Estimates for ideal, clean interfaces

When a film of TaIr₃(110) [Pm-3m] on ZrTe(10-10) [P-6m2] is calculated with ML-r²SCAN+rVV10, the work per unit area to separate the interface into two free surfaces is 2.6 J/m^2.

We ran ML-r²SCAN+rVV10 on a film of W(110) [Im-3m] on Bi₂Te₂S(0001) [R-3m] (remark: this method failed a lab check: work of separation) and found that its work per unit area to separate the interface into two free surfaces is 1.65 J/m^2.

When a film of Ti₂GaN(10-11) [P6₃/mmc] on Nb₂GaC(0001) [P6₃/mmc] is calculated with ML-r²SCAN+rVV10, the work per unit area to separate the interface into two free surfaces is 4.19 J/m^2.

We ran ML-r²SCAN+rVV10 on a film of Ba₂OTe(001) [P4/nmm] on SrIn₂P₂(0001) [P6₃/mmc] and found that its work per unit area to separate the interface into two free surfaces is 0.66 J/m^2.

We ran ML-r²SCAN+rVV10 on P-4m2 InGaSb2(001) [zincblende (100)] on F-43m InAs(100) and found that its work per unit area to separate the interface into two free surfaces is 1.93 J/m^2.

We ran ML-r²SCAN+rVV10 on a film of Ta(100) [Im-3m] on VB(010) [Cmcm] and found that its work per unit area to separate the interface into two free surfaces is 4.96 J/m^2.

We ran ML-r²SCAN+rVV10 on a film of ZnS(110) [F-43m] on SiS₂(010) [Ibam] and found that its work per unit area to separate the interface into two free surfaces is 0.17 J/m^2.

When I4/mmm NbGa3(001) on R-3m BaGeF6(01-12) is calculated with ML-r²SCAN+rVV10 (remark: this method failed a lab check: work of separation), the work per unit area to separate the interface into two free surfaces is 0.43 J/m^2.